Properties predicted by machine learning for possibly hypothetical materials (not calculations)

ML-r2SCAN+rVV10 run on Cd2Zn2Se3S (C2) finished: mean lattice thermal conductivity with one isotope of each element at 300 K by the Boltzmann equation in r2SCAN = 6.1 W/(m K)
ML-r²SCAN run on Na3Li5Sn6Ge6N14 (R-3) finished: mean lattice thermal conductivity with one isotope of each element at 300 K by the Boltzmann equation in r2SCAN = 5.2 W/(m K)
ML-r²SCAN run on Ba3La4O9 (R3) finished: mean lattice thermal conductivity with one isotope of each element at 300 K by the Boltzmann equation in r2SCAN = 1.14 W/(m K)
ML-r²SCAN run on Mg3SnF2 (Pnma), temperature: 300 finished: mean lattice thermal conductivity with one isotope of each element at 300 K by the Boltzmann equation in r2SCAN = 1.69 W/(m K)
ML-r²SCAN run on BaSrBi4O8 (Cmmm), temperature: 300 finished: mean lattice thermal conductivity with one isotope of each element at 300 K by the Boltzmann equation in r2SCAN = 1.86 W/(m K)
ML-r2SCAN+rVV10 run on Ga3Si3PSe9 (P-1) finished: mean lattice thermal conductivity with one isotope of each element at 300 K by the Boltzmann equation in r2SCAN = 3.10 W/(m K)
ML-r2SCAN+U run on CoNi2GeF10 (Pc), 300 K finished: isotopically pure lattice thermal conductivity = 4.9 W/(m K)
ML-r²SCAN run on Sc3YC3 (R3c), temperature: 300 finished: mean lattice thermal conductivity with one isotope of each element at 300 K by the Boltzmann equation in r2SCAN = 6.2 W/(m K)
ML-r²SCAN run on BaCO3 (Pnma), 300 K finished: isotopically pure lattice thermal conductivity = 2.57 W/(m K)
ML-r²SCAN run on ScAsO4 (I41/amd), temperature: 300 finished: mean lattice thermal conductivity with one isotope of each element at 300 K by the Boltzmann equation in r2SCAN = 9.7 W/(m K)
ML-r²SCAN run on Zn2SnSiN4 (I-4), 300 K finished: isotopically pure lattice thermal conductivity = 41 W/(m K)
ML-r2SCAN+rVV10 run on Bi2Te2Se (P-1), 300 K finished: isotopically pure lattice thermal conductivity = 0.99 W/(m K)
ML-r2SCAN+rVV10 run on Bi4Se3 (Pnnm) finished: mean lattice thermal conductivity with one isotope of each element at 300 K by the Boltzmann equation in r2SCAN = 0.94 W/(m K)
ML-r²SCAN run on SnSi2S6 (C2/c) finished: mean lattice thermal conductivity with one isotope of each element at 300 K by the Boltzmann equation in r2SCAN = 2.51 W/(m K)
ML-r²SCAN run on Ba2BN2F (P1), at 300 K finished: isotopically pure lattice thermal conductivity = 1.40 W/(m K)
ML-r²SCAN run on MgZn3Se4 (P4/nmm) finished: mean lattice thermal conductivity with one isotope of each element at 300 K by the Boltzmann equation in r2SCAN = 10.8 W/(m K)
ML-r²SCAN run on Ba2Sr(O2)3 (C2/m), 300 K finished: isotopically pure lattice thermal conductivity = 2.08 W/(m K)
ML-r²SCAN run on CaCu2Se2 (I-4), 300 K finished: isotopically pure lattice thermal conductivity = 0.60 W/(m K)
ML-r²SCAN run on AsGaThO6 (C2/c), 300 K finished: isotopically pure lattice thermal conductivity = 7.1 W/(m K)
ML-r²SCAN run on Mg2ZnS3 (Cmc2_1), temperature: 300 finished: mean lattice thermal conductivity with one isotope of each element at 300 K by the Boltzmann equation in r2SCAN = 14.7 W/(m K)
ML-r²SCAN run on Tl2Pd2O7 (Fd-3m), temperature: 300 finished: mean lattice thermal conductivity with one isotope of each element at 300 K by the Boltzmann equation in r2SCAN = 8.5 W/(m K)
ML-r2SCAN+rVV10 run on Sc3Zn3BiPbS10 (P2_1/m) finished: mean lattice thermal conductivity with one isotope of each element at 300 K by the Boltzmann equation in r2SCAN = 1.36 W/(m K)
ML-r2SCAN+U run on RbNiAsO4 (R-3), at 300 K finished: isotopically pure lattice thermal conductivity = 4.2 W/(m K)
ML-r2SCAN+rVV10 run on GaAl5Sb6 (P31m), at 300 K finished: isotopically pure lattice thermal conductivity = 39 W/(m K)